Surrogate-model predictions

| Compound | Theory | Remark | Work of separation [J/m²] |
|---|---|---|---|
| P63/mmc Sr(0001) on P6/mmm VB2(10-12) | ML-r2SCAN+rVV10 | - | 2.36 |
| TiB2 (0001) (P6/mmm)/Rh2P (111) (Fm-3m) junction | ML-r2SCAN+rVV10 | - | 4.74 |
| Y5Si3 (0001) (P6_3/mcm)/Au (111) (Fm-3m) junction | ML-r2SCAN+rVV10 | - | 3.18 |
| Ir (111)/YPO4 (100) interface | ML-r2SCAN+rVV10 | this method failed a lab check: a work of adhesion's change between two substrates | 0.84 |
| Ti2AlN (0001) (P6_3/mmc)/VRh3 (111) (Pm-3m) junction | ML-r2SCAN+rVV10 | - | 5.45 |
| Ni3Si (110) (Pm-3m)/SrCaSn (100) (Pnma) junction | ML-r2SCAN+rVV10 | this method failed a lab check: work of separation | 2.18 |
| Cmcm Pd3Te2(010) on I41/amd ScVO4(101) | ML-r2SCAN+rVV10 | this method failed a lab check: work of separation | 0.66 |
| Ta3B2 (100) (P4/mbm)/Ca2Ge (001) (Pnma) junction | ML-r2SCAN+rVV10 | this method failed a lab check: work of separation | 2.12 |